At the ML-r2SCAN+U level, potassium calcium silver fluoride (KCa<sub>8</sub>Ag<sub>7</sub>F<sub>32</sub>) (Cmmm, No. 65) shows a predicted energy band gap of 0.36 eV.

According to ML-r2SCAN meta-GGA, intermetallic HfNb<sub>2</sub>Sn<sub>6</sub> (C222, No. 21) has a predicted energy band gap of 0.00 eV.

At the ML-r2SCAN meta-GGA level, the (110) surface of LiBaAgSiS4 (I-4) (from the bulk band edges) shows an ionization potential (IP) of 4.53 eV.

At the ML-r2SCAN meta-GGA level, intermetallic Th<sub>2</sub>RuIr<sub>3</sub>(11-22) surface (P6<sub>3</sub>/mmc, No. 194) shows an E<sub>surf</sub> of 1.89 J/m².

At the ML-r2SCAN+rVV10 with HSE06 band edges level, In(101)/La-terminated La<sub>2</sub>SiO<sub>5</sub>(010) shows an electron barrier height of 2.13 eV.

According to ML-r2SCAN meta-GGA, strontium calcium silicide (Sr<sub>4</sub>CaSi<sub>3</sub>) (I4/mcm, No. 140) has a predicted energy band gap of 0.00 eV.

According to ML-r2SCAN meta-GGA, intermetallic Ti<sub>5</sub>WIr<sub>2</sub> (I4/mmm, No. 139) has a formation energy of -0.57 eV/atom.

At the ML-r2SCAN+U and HSE06 level, Ba<sub>3</sub>Mg(CrO<sub>4</sub>)<sub>2</sub>(OH)<sub>6</sub>·3H<sub>2</sub>O (P6<sub>3</sub>/mmc, No. 194) shows a static dielectric constant of 8.1.